α-strontium metatantalate, migration of the Sr interstitial, ion charge: 2, path: the easiest / ML-r²SCAN on a learned potential's paths / migration barrier Em 3.77 eV
amorphous Si63Na19Al18 oxide / ML-r²SCAN+rVV10 (remark: a learned potential made the glass) / density (d) 2.34 g/cm³
Ir4ScV in F-43m / ML-r2SCAN meta-GGA / plasma frequency 3.33 eV
CaZrO3/CaHfO3 interface (substrate: BaSnO3(001)) / an ML model of a dielectric-dependent hybrid+SOC (remark: this method failed a lab check) / VBO (CaZrO3 − CaHfO3) -0.03 eV
Cu2GeS3 in Fdd2, N on S's site, in the growth that favours it most / ML-r²SCAN+rVV10 with HSE06 band edges (remark: further charges may be stable) / defect formation energy at mid-gap 1.98 eV
CrGaRu2 in Fm-3m, Ru_Cr + Cr_Ru antisite pair, charge: 0 / ML-r2SCAN meta-GGA / formation energy of a pair of neighbouring anti-site defects 0.52 eV
As4EuNaP3 in Pca21 / ML-r2SCAN meta-GGA / estimated band gap Eg 0.21 eV
Co5MgNiO13V2 in C2/m, at 300 K / ML-r²SCAN+U / lattice thermal conductivity κl in the absence of isotopic disorder 16.8 W/m·K